Approximate values: calculated results with some random noise added.

For the migration barrier for 3D percolation of In<sub>i</sub> diffusion in Cd1 Te1 (charge state +3) (remark: In r2SCAN a form with the displaced host atom further from the guest, or the host further rearranged, lies up to 0.6 eV below the lowest compact form), approximate r2SCAN yields 1.19 eV.
For He<sub>i</sub> diffusion in Ag, the migration barrier for 3D percolation at the approximate r2SCAN level of theory is about 0.70 eV.
[approximate HSE06] The [1 0 0] migration barrier for V<sub>Ti</sub>-mediated W<sub>Ti</sub> diffusion in anatase TiO<sub>2</sub> (charge state -2) is about 2.59 eV.
The approximate r2SCAN migration energy barrier E<sub>m</sub> parallel to the (0 0 1) plane for Au migration by the interstitial mechanism in YOF (R-3m, rhombohedral, charge +1) is about 2.06 eV.
